Estimated by a model fitted to DFT

crystal, space group, system, method, remark, result
Si2N2O, Cmc21, Ti_Si-In_Si complex, surrogate DFT-HSE06, shallow levels aren't counted, ε(0/-1) − E_v 1.05 eV
MgO, Fm-3m, Ge on Mg's site next to a vacancy of Mg, surrogate DFT-HSE06, -, association energy for Ge_Mg^+2 + V_Mg^-1 -> (Ge_Mg–V_Mg)^+1 (positive = bound) 1.39 eV
m-ZrO2, -, Zn_Zr-As_Zr complex, ML-DFT-HSE06, shallow levels aren't counted, ε(0/-1) − E_v 1.13 eV
β-Si3N4, -, O_i-Na_Si complex, ML-DFT-HSE06, shallow levels aren't counted, E_c − ε(-2/-3) 3.06 eV
fluorite CaF2, -, Cu_i-Ga_Ca complex, surrogate DFT-HSE06, -, association energy for E_F = E_v + E_g/2 (positive = bound) 0.18 eV
2H-WSe2, -, Hf_W-Be_W complex, ML-estimated DFT-HSE06, -, association energy for Be_W^-1 + Hf_W^-1 -> (Be_W–Hf_W)^-2 (positive = bound) 0.61 eV
ZrSiO4, I41/amd, Mn_i-Al_Zr complex, estimated DFT-HSE06, -, association energy for neutral pair from neutral constituents (positive = bound) 4.78 eV
Si, Fd-3m, "vanadium migration by the interstitial mechanism, diamond-cubic, charge +1", ML-estimated DFT-HSE06, -, migration barrier 1.22 eV
w-AlN, -, Ta_Al-As_N complex, ML-DFT-HSE06, shallow levels aren't counted, ε(+1/0) − E_v 4.2 eV
C, Fd-3m, Cu_i-Cu_i complex, ML-DFT-HSE06, shallow levels aren't counted, ε(+1/0) − E_v 2.27 eV
rutile TiO2, P42/mnm, Ta_Ti-Na_Ti complex, ML-predicted DFT-HSE06, -, association energy for E_F = E_v + E_g/2 (positive = bound) 0.17 eV
HfO2, Pca21, Li_i-Be_i complex, ML-estimated DFT-HSE06, -, association energy for neutral pair from neutral constituents (positive = bound) 0.53 eV
bixbyite In2O3, Ia-3, Co_i-Ti_In complex, surrogate DFT-HSE06, -, association energy for Ti_In^+1 + Co_i^+2 -> (Ti_In–Co_i)^+3 (positive = bound) -0.6 eV
CuAu-type In0.5Ga0.5As, -, "Zr_In-Ge_Ga complex, ordered arrangement of the alloy atoms", surrogate DFT-HSE06, -, association energy for neutral pair from neutral constituents (positive = bound) -0.26 eV
cubic GaAs, -, Fe_i-N_As complex, surrogate DFT-HSE06, -, association energy for N_As^0 + Fe_i^+1 -> (N_As–Fe_i)^+1 (positive = bound) 0.12 eV
α-quartz SiO2, -, "vanadium diffusing interstitially, q=+3", estimated DFT-HSE06, -, migration barrier 0.63 eV
LiTaO3, R3c, "B migration by the interstitial mechanism, rhombohedral, charge -1", ML-predicted DFT-r2SCAN, -, migration barrier 1.36 eV
hexagonal GaN, -, Mo_Ga-Mg_Ga complex, surrogate DFT-HSE06, shallow levels aren't counted, ε(0/-1) − E_v 2.97 eV
tetragonal SnO, -, "Ag diffusing interstitially, q=+2", ML-DFT-r2SCAN, -, migration barrier 0.55 eV
diamond-cubic Ge, Fd-3m, C on Ge's site next to interstitial Cl, ML-predicted DFT-HSE06, shallow levels aren't counted, ε(+1/0) − E_v 0.59 eV
theta-Al2O3, C2/m, Na_i-Si_Al complex, ML-predicted DFT-HSE06, shallow levels aren't counted, ε(+2/0) − E_v 5.27 eV
β-Ga2O3, -, Te_O-Lu_Ga complex, ML-predicted DFT-HSE06, -, association energy for Lu_Ga^0 + Te_O^0 -> (Lu_Ga–Te_O)^0 (positive = bound) -0.11 eV
3C-GaP, -, Mn_Ga-Cd_Ga complex, ML-predicted DFT-HSE06, shallow levels aren't counted, ε(-1/-2) − E_v 1.04 eV
rhombohedral LaAlO3, R-3c, Ag on Al's site next to Li on La's site, ML-predicted DFT-HSE06, shallow levels aren't counted, ε(+1/0) − E_v 0.36 eV